Approximate values from a learned model for materials that may not exist (not calculations).

* YBiSe₃ (P2₁/m): ML-HSE06 predicted band gap with SOC 1.3 eV
* Ca3Fe2Sn3Te3Se7 (Immm): ML-HSE06+D3 predicted band gap with SOC 0.4 eV
* HfAu3Bi (Cmcm): ML-r2SCAN predicted band gap with SOC 0.0 eV
* FeW2Nb5B2 (P4/mbm): ML-r2SCAN predicted band gap with SOC 0.0 eV
* Ra₃Al₂Te₆ (R3): ML-HSEsol predicted band gap with SOC 2.4 eV
* Cs8Nd4Ti2Re2S11O8 (P42/n): ML-HSE06 (remark: 4f levels left out) predicted band gap with SOC 1.8 eV
* KYHgSe3 (Cmcm): ML-HSE06+D3 predicted band gap with SOC 2.1 eV
* SrZn3In9 (C2/m): ML-r2SCAN predicted band gap with SOC 0.0 eV
* VRh₅Ir₂ (I4/mmm): ML-r2SCAN predicted band gap with SOC 0.0 eV
* ZrCuAl (P6₃mc): ML-r2SCAN predicted band gap with SOC 0.0 eV
* Mg8Cu2Bi (Cm): ML-r2SCAN predicted band gap with SOC 0.0 eV
* Sc(WO₃)(OH) (P1̄): ML-HSE06 predicted band gap with SOC 4.5 eV
* TiPd₂In₂Ga (Pmc2₁): ML-r2SCAN predicted band gap with SOC 0.0 eV
* PbSrHBV₂O₉ (P23): ML-HSE06 predicted band gap with SOC 4.5 eV
* La₈CoZn₂ (C2/m): ML-r2SCAN predicted band gap with SOC 0.0 eV
* LaSn₃Pd₁₅Pt₆Au₅ (C2/m): ML-r2SCAN predicted band gap with SOC 0.0 eV
* Rb₂UF₈ (I4̄m2): ML-r2SCAN predicted band gap with SOC 2.8 eV
* TiIn₂GeO₆ (R3m): ML-HSE06 predicted band gap with SOC 2.8 eV
* Gd₂₄FeAl₇O₄₈ (Cm): ML-HSE06 predicted band gap with SOC 4.1 eV
* Sn₂Al₂O₅ (P1): ML-HSE06 predicted band gap with SOC 2.9 eV
* Zn₃UO₆ (R3): ML-HSE06 predicted band gap with SOC 3.4 eV
* AuSe (C2/c): ML-r2SCAN predicted band gap with SOC 0.0 eV
* Ba₂Au₄AgGe₃ (P4̄m2): ML-r2SCAN predicted band gap with SOC 0.0 eV
* CaAgBiSe₃ (P2₁/m): ML-HSE06 predicted band gap with SOC 0.9 eV
* CaSm₂O(BO₃)₂ (R32): ML-r2SCAN (remark: 4f levels left out) predicted band gap with SOC 4.8 eV
* Rb3ErTlAs3Se22 (P21): ML-r2SCAN+rVV10 (remark: 4f levels left out) predicted band gap with SOC 1.2 eV
* In₂Ga₃O₆P (P6₃mc): ML-HSE06 predicted band gap with SOC 2.3 eV
* KTa(AsO₄)₂ (I4̄m2): ML-HSE06 predicted band gap with SOC 4.9 eV
* PtAgTeO₆ (C2/c): ML-HSE06 predicted band gap with SOC 1.3 eV
* SrMg₄Sn₈ (I4/mmm): ML-r2SCAN predicted band gap with SOC 0.0 eV
* Fr₂MgF₄ (I4/mmm): ML-r2SCAN predicted band gap with SOC 6.3 eV
* Fe2AuBr8 (C2/m): ML-r2SCAN+U+rVV10 predicted band gap with SOC 0.5 eV